Estimates for ideal, clean interfaces

With surrogate r²SCAN+rVV10, we obtain for Fm-3m CoSi2(110) on Pnma La2TiO5(001) (remark: this method failed a lab check: work of separation) an ideal work of separation of 1.9 J/m^2.
With surrogate r²SCAN+rVV10, we obtain for TiAl3-type NbGa3(001)/orthorhombic ZnGeN2(010) (remark: this method failed a lab check: work of separation) an ideal work of separation of 2.31 J/m^2.
Calculations on the interface between Li(110) and Mo5Si3(101) (W5Si3 type) with surrogate r²SCAN+rVV10 (remark: this method has passed no lab check, and failed one on pairs that react) yield an ideal work of separation of 2.23 J/m^2.
Calculations on P6/mmm HfB2(11-20) on Pm-3m PrHg(110) with surrogate r²SCAN+rVV10 yield an ideal work of separation of 2.63 J/m^2.
With surrogate r²SCAN+rVV10, we obtain for cotunnite-type BaH2(001)/orthorhombic Ag2BaSnS4(010) an ideal work of separation of 0.58 J/m^2.
With surrogate r²SCAN+rVV10, we obtain for Fm-3m Rh2P(110) on P6/mmm YSi2(11-20) an ideal work of separation of 2.68 J/m^2.
Calculations on 3C-Ag(110)/B3 AlSb(110) with surrogate r²SCAN+rVV10 (remark: this method failed a lab check: work of separation) yield an ideal work of separation of 1.13 J/m^2.
Calculations on WC-type ZrTe(10-11)/tetragonal Nb5Te4(110) with surrogate r²SCAN+rVV10 yield an ideal work of separation of 1.43 J/m^2.
With surrogate r²SCAN+rVV10, we obtain for tetragonal Fe2B(001)/monoclinic Ta2Te3(20-1) an ideal work of separation of 1.27 J/m^2.
With surrogate r²SCAN+rVV10, we obtain for CrB-type TaB(010)/orthorhombic Nb2C(100) an ideal work of separation of 5.48 J/m^2.
With surrogate r²SCAN+rVV10, we obtain for α-Co2Si(101)/α-BaCu2Se2(100) (remark: this method failed a lab check: work of separation) an ideal work of separation of 2.47 J/m^2.
With surrogate r²SCAN+rVV10, we obtain for C2/m Hf2Te(100) on I4/mmm NbGa3(112) an ideal work of separation of 2.16 J/m^2.
Calculations on cubic Ir(111)/tetragonal ZnCN2(110) with surrogate r²SCAN+rVV10 (remark: this method failed a lab check: work of separation) yield an ideal work of separation of 1.04 J/m^2.
With surrogate r²SCAN+rVV10, we obtain for P6/mmm YSi2(10-10) on P-421c Pd4Se(001) an ideal work of separation of 4.04 J/m^2.
Calculations on hexagonal Hf(10-10)/cubic LuNiSb(100) with surrogate r²SCAN+rVV10 (remark: this method failed a lab check: work of separation) yield an ideal work of separation of 2.72 J/m^2.
With surrogate r²SCAN+rVV10, we obtain for cubic ZnS(110)/trigonal SnS2(0001) an ideal work of separation of 0.17 J/m^2.